Rough figures, taken from calculations and perturbed at random

rutile TiO2 (P42/mnm), O vacancy
functional: approximate HSE06
remark: sensitive to the host's soft mode
E_C − ε(+1/0): 0.06 eV

bixbyite In2O3, empty O lattice site adjacent to Sn substituting for In
functional: approximate HSE06
equilibrium binding energy at mid-gap: -0.99 eV

monoclinic ZrO2 (P21/c), C on O's site next to N on O's site
functional: approximate HSE06
remark: a level of C_O–N_O may be missing
fixed-charge binding energy for C_O(+3) + N_O(-1) → C_O–N_O(+2): 2.46 eV

α-quartz SiO2, S_i [-2]
functional: approximate r2SCAN
migration enthalpy (along [0 0 1]): 0.01 eV

silicon, substitutional Au on the Si site and Si at an interstitial site side by side
functional: approximate HSE06
remark: Au_Si–Si_i(+1) has rearranged away from the named sites
binding energy for Au_Si(-1) + Si_i(+2) → Au_Si–Si_i(+1): 3.34 eV

4H-SiC (P63mc), Al on Si's site next to interstitial C
functional: approximate HSE06
distance of the +1/0 level below the conduction band: 1.65 eV

HfO2, +1 state of mobile interstitial Cu, polar orthorhombic
functional: approximate r2SCAN
diffusion barrier (along [0 0 1]): 1.27 eV

alpha-Al2O3, Hf occupying one Al site and substitutional Si on the Al site on neighbouring sites
functional: approximate HSE06
binding energy of the complex formed via Hf_Al(-1) + Si_Al(-1) → Hf_Al–Si_Al(-2): 2.17 eV

alpha-GaN, H atom at an interstitial site beside Be in place of one Ga atom
functional: approximate HSE06
binding energy of the neutral pair: 4.77 eV

beta-Si3N4, complex of an O atom occupying a N site and the N vacancy
functional: approximate HSE06
remark: the host may rearrange around O_N–v_N(-4); O_N–v_N(-4) may not be converged; the host may rearrange around O_N(-3); some electrons of O_N(-3) may be the host's own
pair binding energy for a Fermi level at the conduction band's bottom: -0.28 eV

Y2O3, interstitial La atoms in the +3 charge state, bixbyite
functional: approximate HSE06
long-range migration barrier (in all three dimensions): 1.51 eV

wurtzite AlN, oxygen atom occupying a nitrogen site beside substitutional carbon on the nitrogen sublattice
functional: approximate HSE06
energy released by the reaction C_N(0) + O_N(+1) → C_N–O_N(+1): -0.23 eV